Within ML-r2SCAN+rVV10, Y8GaTe4Se3 (Pm-3m, #221) (remark: without LO-TO splitting) is found to have a maximum zone-center phonon frequency (no LO-TO splitting) of 209 cm^-1.
AgCd2GaS4 (I-4) was studied in ML-HSEsol (remark: without LO-TO splitting), where its maximum zone-center phonon frequency (no LO-TO splitting) equals 352 cm^-1.
GaRuSbSe6 (P42nm) was studied in ML-DFT-r2SCAN (remark: without LO-TO splitting), where its maximum zone-center phonon frequency (no LO-TO splitting) equals 275 cm^-1.
Within ML-r2SCAN+rVV10, BiMgScSe4 (P2/m, #10) (remark: without LO-TO splitting) is found to have a maximum zone-center phonon frequency (no LO-TO splitting) of 276 cm^-1.
RaTmInPtO6 (Pc, #7) was studied in ML-DFT-r2SCAN (remark: without LO-TO splitting), where its maximum zone-center phonon frequency (no LO-TO splitting) equals 679 cm^-1.
Within ML-HSEsol, ordered MgGeAs0.5P1.5 (Cmc21, #36) (remark: without LO-TO splitting) is found to have a maximum zone-center phonon frequency (no LO-TO splitting) of 395 cm^-1.
Within ML-DFT-r2SCAN, LaNb7O19 (P-6c2, #188) (remark: without LO-TO splitting) is found to have a maximum zone-center phonon frequency (no LO-TO splitting) of 933 cm^-1.
In2GeS4 (C2/m) was studied in ML-DFT-r2SCAN (remark: without LO-TO splitting), where its maximum zone-center phonon frequency (no LO-TO splitting) equals 307 cm^-1.
Ag2MnTi2O7 (P-421m, #113) was studied in ML-r2SCAN+U (remark: without LO-TO splitting), where its maximum zone-center phonon frequency (no LO-TO splitting) equals 811 cm^-1.
Hf5Ag6Mo18C3 (P4/nmm, #129) was studied in ML-DFT-r2SCAN (remark: without LO-TO splitting), where its maximum zone-center phonon frequency (no LO-TO splitting) equals 565 cm^-1.
Within ML-DFT-r2SCAN, La3CdAlS7 (P63, #173) (remark: without LO-TO splitting) is found to have a maximum zone-center phonon frequency (no LO-TO splitting) of 468 cm^-1.
Within ML-DFT-r2SCAN, LiCa2YZr2Ti2O12 (P-3m1, #164) (remark: without LO-TO splitting) is found to have a maximum zone-center phonon frequency (no LO-TO splitting) of 818 cm^-1.
Within ML-r2SCANh, NbLaO4 (Pna21) (remark: without LO-TO splitting) is found to have a maximum zone-center phonon frequency (no LO-TO splitting) of 858 cm^-1.
Within ML-r2SCAN+rVV10, BaAuAl2 (P-6m2, #187) (remark: without LO-TO splitting) is found to have a maximum zone-center phonon frequency (no LO-TO splitting) of 310 cm^-1.
Gd2Po5O13 (I-4m2) was studied in ML-DFT-HSE06 (remark: without LO-TO splitting), where its maximum zone-center phonon frequency (no LO-TO splitting) equals 665 cm^-1.
Within ML-DFT-r2SCAN, cesium magnesium fluoride (CsMgF3) (P-421m, #113) (remark: without LO-TO splitting) is found to have a maximum zone-center phonon frequency (no LO-TO splitting) of 468 cm^-1.
SrBaTi2O6 (Pmc21) was studied in ML-DFT-r2SCAN (remark: without LO-TO splitting), where its maximum zone-center phonon frequency (no LO-TO splitting) equals 784 cm^-1.
Zn2HfO4 (Pbca, #61) was studied in ML-r2SCAN+U (remark: without LO-TO splitting), where its maximum zone-center phonon frequency (no LO-TO splitting) equals 733 cm^-1.
Within ML-r2SCANh, Na2ZnTiS4 (I-4, #82) (remark: without LO-TO splitting) is found to have a maximum zone-center phonon frequency (no LO-TO splitting) of 424 cm^-1.
TiTcCoSn (P1, #1) was studied in ML-DFT-r2SCAN (remark: without LO-TO splitting), where its maximum zone-center phonon frequency (no LO-TO splitting) equals 276 cm^-1.
delafossite-type NdCuO2 was studied in ML-DFT-r2SCAN (remark: without LO-TO splitting), where its maximum zone-center phonon frequency (no LO-TO splitting) equals 681 cm^-1.
Within ML-DFT-r2SCAN, Cs2Al6SnO12 (C2/c, #15) (remark: without LO-TO splitting) is found to have a maximum zone-center phonon frequency (no LO-TO splitting) of 960 cm^-1.
SnZrO3 (R3c, #161) was studied in ML-r2SCAN+U (remark: without LO-TO splitting), where its maximum zone-center phonon frequency (no LO-TO splitting) equals 726 cm^-1.
KAuO (I4/mmm) was studied in ML-DFT-r2SCAN (remark: without LO-TO splitting), where its maximum zone-center phonon frequency (no LO-TO splitting) equals 538 cm^-1.